Approximate values from a learned model for real and hypothetical materials (not first-principles results):

When P63/mmc Ti(0001) on 4H SiC(0001)A is calculated with ML-r2SCAN+rVV10 with HSE06 band edges (remark: this method failed a lab check), the n-type Schottky barrier is 1.6 eV. We ran ML-r2SCAN+rVV10 with HSE06 band edges on Pm-3n Mo3Ge(100) on F-43m ScPtSb(110) (remark: this method failed a lab check) and found that its n-type Schottky barrier is 0.9 eV. We ran ML-r2SCAN+rVV10 with HSE06 band edges on P42/mnm RuO2(100) on top of F-43m GaAs(110) (remark: this method failed a lab check) and found that its n-type Schottky barrier is 1.0 eV. We ran ML-r2SCAN+rVV10 with HSE06 band edges on Pm-3m Cu3Au(111) on P-62m CaAgP(10-10) (remark: this method failed a lab check) and found that its n-type Schottky barrier is 0.1 eV. We ran ML-r2SCAN+rVV10 with HSE06 band edges on R-3m PtTe(0001) on R-3c ScBO3(10-11) (remark: this method failed a lab check) and found that its n-type Schottky barrier is 3.4 eV. We ran ML-r2SCAN+rVV10 with HSE06 band edges on Pm-3n Mo3Ga(110) on top of Pbam Pb3O4(100) (remark: this method failed a lab check) and found that its n-type Schottky barrier is 0.0 eV. When Pm-3m LaZn(100) on top of R-3m Bi2GeTe4(0001) is calculated with ML-r2SCAN+rVV10 with HSE06 band edges (remark: this method failed a lab check), the n-type Schottky barrier is -0.3 eV. When C2/m CuAl(001) on Pnma Bi2S3(100) is calculated with ML-r2SCAN+rVV10 with HSE06 band edges (remark: this method failed a lab check), the n-type Schottky barrier is -0.1 eV.